Estimated by a model fitted to DFT

wurtzite AlN, Be_i-K_i complex by ML-predicted HSE06 -> binding energy (positive if they attract) (Be_i(0) + K_i(-1) → Be_i–K_i(-1)) 0.76 eV
4H-SiC, Te_C-Ti_Si pair by ML-HSE06 -> binding energy of the complex formed via Te_C(0) + Ti_Si(0) → Te_C–Ti_Si(0) 1.15 eV
polar orthorhombic HfO2, nearest-neighbour pair of the W_Hf substitutional defect and one Lu atom in place of a host Hf atom by ML-HSE06 -> binding energy (positive if they attract) (between neutral defects) 3.15 eV
beta-Ga2O3 [C2/m], complex of Ag at a Ga site and a C atom at an interstitial site by ML-predicted HSE06 -> binding energy for Ag_Ga(-2) + C_i(+2) → Ag_Ga–C_i(0) 2.48 eV
α-Al2O3, nearest-neighbour configuration of the In-on-Al substitution and C substituting for Al by surrogate HSE06 -> binding energy (positive if they attract) (C_Al(+3) + In_Al(0) → C_Al–In_Al(+3)) 0.4 eV